Estimates, from a fitted model

ML-estimated formation enthalpy [eV per atom]:
Se$_{0.55}$Te$_{0.45}$ = -0.03
CrCo$_{2}$In = 0.04
Mg$_{6}$CoAs$_{5}$ = -0.68
AgCPO [P21/m] = -0.38
Pd$_{3}$HgS$_{4}$ = -0.36
YbHg$_{3}$ = -0.44
Tl$_{2}$Ni = 0.07
GdCl2 = -2.37
Rb3InI6 [C2/c] = -1.28
PrEuMoO5 = -3.08
Gd$_{0.95}$Sm$_{0.05}$CoO$_{2.968}$ = -2.61
Ba(NaS)$_{2}$ = -1.75
Nd6Mg2Zr6Si2O27 = -3.67
MoCl$_{6}$ = -0.88
Li0.5K0.5OH = -1.60
Li$_{6}$PbO$_{5}$ = -1.86
RbAg7Te3Se = -0.30
Cd$_{2}$Sn = -0.01
Br$_{2}$O$_{5}$ = 0.03
tetragonal Cr$_{5}$Ir$_{3}$ [P4/ncc] = -0.11
Y3O4Cl = -3.76
Ge$_{3}$Ir$_{5}$ = -0.25
TlHF$_{2}$ = -1.70
SiW$_{3}$ = -0.13
ScBr$_{3}$ = -1.99
Rb$_{4}$SmAlPd$_{6}$S$_{11}$ = -1.03
Na$_{6}$HoTlTe$_{5}$ = -1.07
CsLaTe$_{2}$ = -1.68
TlBrO$_{2}$F$_{2}$ = -0.88
tetragonal Ti$_{3}$P [I$\bar{4}$] = -0.89
monoclinic Mo$_{2}$N$_{3}$ [Cm] = -0.37
hexagonal ZrCo$_{5}$ [P6/mmm] = -0.21